Machine-learning estimates, not calculations

Within ML-predicted r²SCAN+rVV10, a Sr2Sn(001)/CaS(100) stack is found to have a separation work of 0.59 J m-2.

Within ML-predicted r²SCAN+rVV10, Ru(0001) on δ-MoN-structured MoN(10−11) (remark: this method has passed no lab check, and failed one on pairs that react) is found to have an ideal work of separation (W_sep) of 4.05 J m-2.